Output of a DFT surrogate for known or invented materials

We ran ML-r2SCAN on Mn4CoPt3 in Pmm2 and found that its largest on-site spin moment (sphere-integrated) is 3.90 μB.

When a neutral Se vacancy in Sc5GeSe5 in C2/m is calculated with ML-r2SCAN, the change in total cell magnetization due to one vacancy is 0.003 μB.